Estimated by a model fitted to DFT

* wurtzite GaN [No. 186], V_N-V_N complex: ML-estimated DFT-HSE06 binding energy of the complex (neutral pair from neutral constituents, positive = bound) 1.07 eV
* baddeleyite (ZrO2), F_O-Re_Zr complex: estimated DFT-HSE06 (remark: shallow levels aren't counted) charge-state transition level (2+/+) referenced to the VBM 3.43 eV
* wurtzite AlN, Nb_Al-Si_Al complex: estimated DFT-HSE06 (remark: shallow levels aren't counted) charge-state transition level (-/2-) referenced to the VBM 5.52 eV
* fcc Au, F interstitial migration: estimated DFT-r2SCAN migration barrier 0.3 eV
* monoclinic HfO2 [P21/c], C on Hf's site next to interstitial Li: ML-predicted DFT-HSE06 binding energy of the complex (C_Hf[2-] + Li_i[+] -> (C_Hf–Li_i)[-], positive = bound) 1.89 eV
* zinc-blende InP, B_In-P_In complex: surrogate DFT-HSE06 (remark: shallow levels aren't counted) charge-state transition level (2+/+) referenced to the VBM 0.9 eV
* diamond-cubic Si, diffusion of the C_Si-V_Si complex, q = 0: ML-predicted DFT-r2SCAN migration barrier 2.65 eV
* bixbyite In2O3 [Ia-3], B on In's site next to interstitial Co: estimated DFT-HSE06 (remark: shallow levels aren't counted) charge-state transition level (2+/+) under the CBM 0.51 eV
* anatase TiO2, Ru interstitial migration, q = 0: estimated DFT-r2SCAN migration barrier 1.37 eV
* C [Fd-3m], As on C's site next to interstitial Ni: ML-estimated DFT-HSE06 (remark: shallow levels aren't counted) charge-state transition level (2+/+) referenced to the VBM 0.82 eV
* alpha-quartz SiO2 [P3221], Re on Si's site next to Y on Si's site: estimated DFT-HSE06 (remark: shallow levels aren't counted) charge-state transition level (+/0) referenced to the VBM 2.51 eV
* alpha-Al2O3, P_O-S_O complex: estimated DFT-HSE06 (remark: shallow levels aren't counted) charge-state transition level (+/0) referenced to the VBM 3.46 eV